Estimates, from a fitted model

Columns: ML-estimated Debye temperature [K]; ML-estimated coefficient of thermal conductivity [W/mK]; ML-estimated enthalpy of formation [eV/atom]; ML-estimated highest phonon frequency [cm⁻¹]; ML-estimated melting point [K]
Y(AsO3)3, 388 4.16 -2.01 978 1219
Gd₁₁Cu₄In₉, 218 10.4 -0.53 177 1303
Ta₁.₄Ni₀.₆, 303 12.7 -0.18 323 2099
H₂AlN, 600 19.8 -0.71 2582 822
Al₁.₅N₀.₅Mo₃C, 428 14.8 -0.30 676 2019
Na₂₀YbIn₂Si₆B₁₂, 355 2.09 -0.11 856 1008
Ta₂V₂.₅Si₁.₅, 380 14.4 -0.43 375 2397
Zr2Se3, 275 6.8 -1.57 252 1852